# Properties predicted by machine learning for known or invented materials

ML-DFT (r2SCAN) gives strontium silicon scandium oxynitride glass (Sr0.57Si0.32Sc0.11O1.105N0.18) (remark: a learned potential made the glass) a formation energy of -2.92 eV atom⁻¹.
ML-DFT (r2SCAN) gives La0.55Si0.24Al0.21O1.62 glass (remark: a learned potential made the glass) a formation energy of -3.44 eV atom⁻¹.